According to ML-r²SCAN, Mg3Pd12Rh in P4/mmm has an unscreened intraband plasma energy of 4.11 eV. At the ML-r²SCAN level, tetragonal La₄ZrFe₅ in P4/mmm shows a longitudinal sound velocity of 3.46 km/s. According to ML-r²SCAN, monoclinic Ir₄Al₁₃ in C2/m has a lowest principal unscreened plasma frequency of 2.40 eV. At the ML-r²SCAN+rVV10 level, tetragonal Cs₃Tl₂Br₅Cl₂ in I4/mmm shows a crystallographic density Dx of 4.65 g cm⁻³. At the ML-r²SCAN level, tetragonal Ca₂YPt₂ in P4/mbm shows a crystallographic density Dx of 7.78 g cm⁻³. At the ML-r²SCAN+rVV10 level, amorphous Ta75Ti20Hf5 oxide (remark: a learned potential made the glass) shows a cation coordination number (mean) of 5.65. According to ML-r²SCAN, tetragonal SrIr₂Zn₇ in I4/mmm has a width of the photon-energy range with hyperbolic dispersion of 0.000 eV. At the ML-r²SCAN level, tetragonal CaNbRh₂ in P4/mmm shows a Debye temperature TD of 305 K.